ML-r2SCAN+rVV10 predicts that K (110) on top of Ga-terminated Ti₂GaC (0001) (remark: this method failed a lab check) has a work of separation of 1.0 J/m².
ML-r2SCAN+rVV10 gives Ag (001) on top of B-terminated MgB₂ (101̄4) (remark: this method failed a lab check) a work of separation of 1.8 J/m².
ML-r2SCAN+rVV10 predicts that Os (0001) on top of VB (101) (remark: this method failed a lab check) has a work of separation of 5.2 J/m².
ML-r2SCAN+rVV10 gives Rh (111) on top of HfGeO₄ (112) (remark: this method failed a lab check) a work of separation of 1.9 J/m².
ML-r2SCAN+rVV10 predicts that Cu (001) on top of AlF₃ (011̄2) (remark: this method failed a lab check) has a work of separation of 0.4 J/m².
ML-r2SCAN+rVV10 predicts that Sb (0001) on top of HfN (110) (remark: this method failed a lab check) has a work of separation of 1.6 J/m².
ML-r2SCAN+rVV10 predicts that Ti(0001) on NbC(110) (rock salt structure) (remark: this method failed a lab check) has a work of separation of 5.6 J/m².
ML-r2SCAN+rVV10 predicts that Pd(111) on Ti-ended Ti3AlC2(0001) (312 MAX structure) (remark: this method failed a lab check) has a work of separation of 5.6 J/m².
ML-r2SCAN+rVV10 predicts that Fe (110) on top of baddeleyite-type HfO₂ (001) (remark: this method failed a lab check) has a work of separation of 1.9 J/m².
ML-r2SCAN+rVV10 gives Ga (010) on top of Al-terminated LiAlO₂ (101) (remark: this method failed a lab check) a work of separation of 1.2 J/m².
ML-r2SCAN+rVV10 gives Ru(0001) on KMgF3(110) (cubic perovskite structure) (remark: this method failed a lab check) a work of separation of 0.7 J/m².
ML-r2SCAN+rVV10 gives Ru (0001) on top of W-terminated W₂B (001) (remark: this method failed a lab check) a work of separation of 6.1 J/m².
ML-r2SCAN+rVV10 gives Pt (001) on top of Ti-terminated Ti₂SC (0001) (remark: this method failed a lab check) a work of separation of 6.1 J/m².
ML-r2SCAN+rVV10 gives AgMg (110) on top of Ta-terminated tungsten carbide-type TaN (0001) (remark: this method failed a lab check) a work of separation of 3.4 J/m².
ML-r2SCAN+rVV10 predicts that Sr (001) on top of Hf-terminated HfB₂ (0001) (remark: this method failed a lab check) has a work of separation of 1.7 J/m².
ML-r2SCAN+rVV10 predicts that Ca(111) on TaSi2(11−21) (C40 structure) (remark: this method failed a lab check) has a work of separation of 2.1 J/m².
ML-r2SCAN+rVV10 predicts that Al (111) on top of YAlO₃ (010) (remark: this method failed a lab check) has a work of separation of 2.0 J/m².
ML-r2SCAN+rVV10 predicts that V(110) on TaN-ended Ta2N(10−11) (ε-Fe2N structure) (remark: this method failed a lab check) has a work of separation of 4.3 J/m².
ML-r2SCAN+rVV10 gives TiN (001) on top of YAlO₃ (010) (remark: this method failed a lab check) a work of separation of 1.9 J/m².
ML-r2SCAN+rVV10 gives K (110) on top of ZnF₂ (110) (remark: this method failed a lab check) a work of separation of 1.0 J/m².
ML-r2SCAN+rVV10 predicts that Ag(111) on Nb2O5(110) (B-type pentoxide structure) (remark: this method failed a lab check) has a work of separation of 0.7 J/m².
ML-r2SCAN+rVV10 predicts that Al3Sc(111) on O-ended PtCoO2(0001) (delafossite structure) (remark: this method failed a lab check) has a work of separation of 4.3 J/m².
ML-r2SCAN+rVV10 gives Ni (111) on top of B-terminated VB₂ (0001) (remark: this method failed a lab check) a work of separation of 4.6 J/m².
ML-r2SCAN+rVV10 predicts that K (110) on top of graphite-type C (0001) (remark: this method failed a lab check) has a work of separation of 0.5 J/m².
ML-r2SCAN+rVV10 gives Al (111) on top of Sc₂O₃ (110) (remark: this method failed a lab check) a work of separation of 1.1 J/m².
ML-r2SCAN+rVV10 predicts that CuPd (110) on top of NiGe (111) (remark: this method failed a lab check) has a work of separation of 3.0 J/m².
ML-r2SCAN+rVV10 gives Zn (0001) on top of VSi₂ (112̄1) (remark: this method failed a lab check) a work of separation of 1.9 J/m².
ML-r2SCAN+rVV10 gives Ru (0001) on top of anatase-type TiO₂ (101) (remark: this method failed a lab check) a work of separation of 1.3 J/m².
ML-r2SCAN+rVV10 gives TiN (001) on top of ZnAl₂O₄ (001) (remark: this method failed a lab check) a work of separation of 1.6 J/m².
ML-r2SCAN+rVV10 predicts that Ta (110) on top of Ti-terminated Ti₂AlN (0001) (remark: this method failed a lab check) has a work of separation of 5.2 J/m².
ML-r2SCAN+rVV10 gives Cu₃Au (111) on top of LaScO₃ (001) (remark: this method failed a lab check) a work of separation of 1.1 J/m².
ML-r2SCAN+rVV10 predicts that CuAu (101) on top of MgTiO₃ (0001) (remark: this method failed a lab check) has a work of separation of 0.8 J/m².